Estimates, from a fitted model

Columns: ML-estimated thermal conductivity [W/mK]; ML-estimated bulk modulus B [GPa]
BeGeAs2 is 37.1 78
CaGa₂GeS₆ is 1.25 43
CsV3S3 is 2.01 38
P₂Cd₇ is 8.1 53
OPRb3S3 is 0.57 19
cubic MgFeSb (F4̄3m, #216) is 8.5 69
Fe₁.₂₂Ni₇.₇₈S₈ is 7.9 110
Mo₂O₆Pd is 8.8 180
Ir₀.₉₂Mo₀.₀₈O₂ is 63 290
Si₀.₈N₀.₂ is 22.3 90
Cd₀.₀₅Zn₀.₉₅Se is 7.3 63
SnNiO3 is 10.3 190
CrSiSe₃ is 1.96 42
Sr₄DyB₃O₁₀ is 1.50 80
Cu₁.₇Zn₀.₃O is 2.47 110
SrSb₂ is 1.25 33